Compound	Functional	n-type Schottky barrier [eV]
interface between Cu(001) and spinel-structured ZnAl2O4(001)	ML-r²SCAN+rVV10 with HSE06 band edges	2.4
interface between CuPd(110) and scheelite-structured LiYF4(101)	ML-r²SCAN+rVV10 with HSE06 band edges	4.6